# Estimates from a network trained on simulations for real and hypothetical materials

- Ba$_3$Sr$_3$H$_8$O$_{10}$ in R$\bar{3}$m, #166: ML-r²SCAN+rVV10 electron band mass 0.8 m₀
- ZnNiOS in P63mc: ML-r²SCAN electron band mass 2.7 m₀
- Fe$_3$(VO$_4$)$_2$·4H$_2$O in P2$_1$/c, #14: ML-r²SCAN+U electron band mass 11 m₀
- Ba$_2$SnO$_3$ in P6$_3$, #173: ML-r²SCAN+U electron band mass 1.0 m₀
- Na6BaO4 in P42/nmc: ML-r²SCAN electron band mass 0.4 m₀
- BaEr2Te4 in Pnma: ML-r²SCAN+rVV10 electron band mass 0.4 m₀
- C₃H₇CoNO₆ in Pna2₁: ML-r²SCAN+U+rVV10 electron band mass 22 m₀
- Li$_2$CaMgInGaN$_4$ in P$\bar{1}$, #2: ML-r²SCAN electron band mass 0.26 m₀